Provenance: each value below was estimated by a machine-learned model emulating the named method, and none was calculated or measured. Some random noise has been added.

With the surrogate r2SCAN functional, the segregation energy (energy change on moving the dopant from inside the semiconductor to its most stable interface site) for C on the Ge sublattice at the interface of Gd3Si5 (AlB2 type with ordered vacancies) on Ge(001) (remark: an idealized interface) works out to -2.8 eV.
In the case of an overlayer of Sn(100) on rock salt-type SrO(110) with S at 1 monolayer coverage at the buried interface (remark: this method failed a lab check: a work of adhesion's change between two substrates), the interfacial work of separation from surrogate r2SCAN+rVV10 is 1.1 J/m2.
With exchange and correlation described by surrogate HSE06, the interstitial detachment energy (cost of moving the added interstitial far from the cluster, all species neutral) for the defect in Si (Fd-3m) made by adding an interstitial Hf atom to the vacancy-centred B2V cluster is 4.81 eV.
Modelling the 1NN complex of one Pd atom in an interstitial position with a single vanadium atom replacing Si in SiGe (remark: all defects neutral) with surrogate HSE06, one finds that the pair binding energy is about 1.2 eV.
Within the surrogate r2SCAN+rVV10 approximation, the relaxed separation work (lower of the values for leaving the impurity on the film or on the substrate) for VC(110) (rock salt structure) coated with Ba(110), with Al at 5.5 atoms per nm² at the boundary (remark: this method has passed no lab check, and failed one on pairs that react) takes the value about 2.1 J/m2.
Modelling the Cu(111)/M′-fergusonite-type YTaO4(010) boundary decorated with a sheet density of 9.3e14 O atoms per cm² (remark: not checked against measurements) with surrogate r2SCAN, one finds that the relaxed film-substrate work of separation is about 0.35 J/m².
As for Pb(001) in contact with Mo2C(101) (ζ-Fe2N structure) across an interface containing 0.90 ML of B (remark: this method has passed no lab check, and failed one on pairs that react), the relaxed work of adhesion with surrogate r2SCAN+rVV10 comes out at 1.68 J/m2.
The table lists the surrogate HSE06 pair binding energy (energy of the isolated neutral defects minus that of the neutral pair) for substitutional C on the O site immediately neighbouring interstitial Zn in quartz-type GeO2 as about 3.75 eV.
For a single Mn interstitial next to one Nb atom in an interstitial position in fluorite CeO2, the defect-pair binding energy (all species neutral, positive for attraction) at the surrogate HSE06 level of theory is about 0.50 eV.
If surrogate HSE06 is used for a defect pair in SiGe, ordered as zinc blende (the real alloy is random) with the Ru_Ge substitutional defect next to the Au-on-Si substitution (remark: all defects neutral), the resulting defect-defect binding energy is 0.1 eV.
System: the Au(111)/O-ended delafossite-type PdCoO2(0001) boundary decorated with 6.3 Si atoms per square nanometre (remark: this method has passed no lab check, and failed one on pairs that react); functional: surrogate r2SCAN+rVV10; relaxed work of adhesion: 2.6 J/m².
We consider substitutional N on the Ge site at the plane of contact between La and Ge(111) (remark: an idealized interface), for which the surrogate r2SCAN segregation energy (dopant energy at the best interface site minus that inside the semiconductor) is -3.2 eV.
Property: defect binding energy (pair and separate parts all uncharged, positive means bound); system: the nearest-neighbour configuration of As at a site normally held by O and substitutional In on the Si site in Si2N2O (Cmc21); surrogate HSE06 value: 1.4 eV.
The surrogate r2SCAN prediction for the relaxed adhesion energy (work per area to split the interface, minimized over which surface keeps the impurity) of an overlayer of Sb(0001) on NiSi(011) (MnP structure) with B at a coverage of 2.17 ML at the buried interface (remark: not checked against measurements) is 0.51 J/m².
